{"formula": "InAs1−xSbx (x = 0.9375)–In0.5625Al0.375Ga0.0625Sb heterointerface, strained to In0.5Al0.5Sb (001)", "xc": "ML-HSE06 + SOC", "remark": "this method failed a lab check", "valence band offset (InAs0.0625Sb0.9375 relative to In0.5625Al0.375Ga0.0625Sb) [eV]": 0.24}
{"formula": "Al0.5Ga0.5As/GaAs0.8125P0.1875 on AlAs0.8125P0.1875(110)", "xc": "ML-HSE06 + SOC", "remark": "this method failed a lab check", "valence band offset (Al0.5Ga0.5As relative to GaAs0.8125P0.1875) [eV]": -0.20}
{"formula": "CdTe–Hg0.0625Cd0.4375Mg0.5Te heterointerface, strained to CdTe (110)", "xc": "ML-HSE06 + SOC", "remark": "this method failed a lab check", "valence band offset (CdTe relative to Hg0.0625Cd0.4375Mg0.5Te) [eV]": 0.29}
{"formula": "In0.75Al0.1875Ga0.0625As0.75Sb0.25/GaAs0.5625P0.4375 on Ga(001)", "xc": "ML-HSE06 + SOC", "remark": "this method failed a lab check", "valence band offset (In0.75Al0.1875Ga0.0625As0.75Sb0.25 relative to GaAs0.5625P0.4375) [eV]": 0.65}
{"formula": "Al0.5Ga0.5As0.5625P0.4375–Al0.125Ga0.875As0.9375Sb0.0625 heterointerface, strained to GaAs (110)", "xc": "ML-HSE06 + SOC", "remark": "this method failed a lab check", "valence band offset (Al0.5Ga0.5As0.5625P0.4375 relative to Al0.125Ga0.875As0.9375Sb0.0625) [eV]": -0.49}
{"formula": "InxAl1−xP (x = 0.875)–InP1−xSbx (x = 0.4375) heterointerface, strained to InP (001)", "xc": "ML-HSE06 + SOC", "remark": "this method failed a lab check", "valence band offset (In0.875Al0.125P relative to InP0.5625Sb0.4375) [eV]": -0.92}
{"formula": "In0.5625Ga0.4375As0.0625P0.9375–Al0.375Ga0.625As0.1875P0.8125 heterointerface, strained to AlAs0.875P0.125 (110)", "xc": "ML-HSE06 + SOC", "remark": "this method failed a lab check", "valence band offset (In0.5625Ga0.4375As0.0625P0.9375 relative to Al0.375Ga0.625As0.1875P0.8125) [eV]": 0.12}
{"formula": "In0.75Al0.25As0.375P0.625–In0.25Al0.5625Ga0.1875As heterointerface, strained to GaSb (110)", "xc": "ML-HSE06 + SOC", "remark": "this method failed a lab check", "valence band offset (In0.75Al0.25As0.375P0.625 relative to In0.25Al0.5625Ga0.1875As) [eV]": -0.15}
{"formula": "GaAs–Si heterointerface, strained to AlP (001)", "xc": "ML-HSE06 + SOC", "remark": "this method failed a lab check", "valence band offset (GaAs relative to Si) [eV]": 0.47}
{"formula": "AlAs0.0625P0.9375/In0.25Ga0.75P on In0.1875Ga0.8125P(110)", "xc": "ML-HSE06 + SOC", "remark": "this method failed a lab check", "valence band offset (AlAs0.0625P0.9375 relative to In0.25Ga0.75P) [eV]": -0.57}
{"formula": "Si/Si0.46875Ge0.4375Sn0.09375 on Si(001)", "xc": "ML-HSE06 + SOC", "remark": "this method failed a lab check", "valence band offset (Si relative to Si0.46875Ge0.4375Sn0.09375) [eV]": -0.79}
{"formula": "InxAl1−xP (x = 0.625)–InAs heterointerface, strained to InP (001)", "xc": "ML-HSE06 + SOC", "remark": "this method failed a lab check", "valence band offset (In0.625Al0.375P relative to InAs) [eV]": -0.63}
{"formula": "AlAs1−xPx (x = 0.25)–ZnS1−xSex (x = 0.8125) heterointerface, strained to GaAs (001)", "xc": "ML-HSE06 + SOC", "remark": "this method failed a lab check", "valence band offset (AlAs0.75P0.25 relative to ZnS0.1875Se0.8125) [eV]": 0.43}
{"formula": "GaP/Al0.4375Ga0.5625Sb on In0.25Ga0.75Sb(001)", "xc": "ML-HSE06 + SOC", "remark": "this method failed a lab check", "valence band offset (GaP relative to Al0.4375Ga0.5625Sb) [eV]": -0.12}
{"formula": "In0.25Ga0.75As0.75Sb0.25–InxAl1−xAs (x = 0.5) heterointerface, strained to InP (001)", "xc": "ML-HSE06 + SOC", "remark": "this method failed a lab check", "valence band offset (In0.25Ga0.75As0.75Sb0.25 relative to In0.5Al0.5As) [eV]": 0.54}
{"formula": "Zn0.4375Mg0.5625Se/In0.625Ga0.375As on InAs(001)", "xc": "ML-HSE06 + SOC", "remark": "this method failed a lab check", "valence band offset (Zn0.4375Mg0.5625Se relative to In0.625Ga0.375As) [eV]": -1.24}
{"formula": "In0.9375Al0.0625As0.875Sb0.125–In0.75Ga0.25As0.1875P0.8125 heterointerface, strained to In0.25Ga0.75As (001)", "xc": "ML-HSE06 + SOC", "remark": "this method failed a lab check", "valence band offset (In0.9375Al0.0625As0.875Sb0.125 relative to In0.75Ga0.25As0.1875P0.8125) [eV]": 0.72}
{"formula": "InxGa1−xSb (x = 0.3125)–ZnxCd1−xTe (x = 0.1875) heterointerface, strained to CdTe (001)", "xc": "ML-HSE06 + SOC", "remark": "this method failed a lab check", "valence band offset (In0.3125Ga0.6875Sb relative to Zn0.1875Cd0.8125Te) [eV]": 0.77}
{"formula": "AlAs0.375Sb0.625/In0.0625Al0.9375Sb on InP(110)", "xc": "ML-HSE06 + SOC", "remark": "this method failed a lab check", "valence band offset (AlAs0.375Sb0.625 relative to In0.0625Al0.9375Sb) [eV]": -0.42}
{"formula": "MgxZn1−xO (x = 0.3125)–CdxZn1−xO (x = 0.0625) heterointerface, strained to ZnO (10−10)", "xc": "ML-HSE06 + SOC", "remark": "this method failed a lab check", "valence band offset (Mg0.3125Zn0.6875O relative to Cd0.0625Zn0.9375O) [eV]": -0.29}
{"formula": "In0.0625Al0.6875Ga0.25Sb–In0.6875Ga0.3125P0.6875Sb0.3125 heterointerface, strained to InP (001)", "xc": "ML-HSE06 + SOC", "remark": "this method failed a lab check", "valence band offset (In0.0625Al0.6875Ga0.25Sb relative to In0.6875Ga0.3125P0.6875Sb0.3125) [eV]": 0.42}
{"formula": "CdS1−xTex (x = 0.75)–CdxMg1−xTe (x = 0.25) heterointerface, strained to CdTe (001)", "xc": "ML-HSE06 + SOC", "remark": "this method failed a lab check", "valence band offset (CdS0.25Te0.75 relative to Cd0.25Mg0.75Te) [eV]": 0.40}
{"formula": "In0.5Al0.1875Ga0.3125As–InxGa1−xP (x = 0.5625) heterointerface, strained to InP (001)", "xc": "ML-HSE06 + SOC", "remark": "this method failed a lab check", "valence band offset (In0.5Al0.1875Ga0.3125As relative to In0.5625Ga0.4375P) [eV]": 0.17}
{"formula": "ZnS1−xTex (x = 0.75)–In0.25Al0.25Ga0.5As heterointerface, strained to Ge (110)", "xc": "ML-HSE06 + SOC", "remark": "this method failed a lab check", "valence band offset (ZnS0.25Te0.75 relative to In0.25Al0.25Ga0.5As) [eV]": 0.02}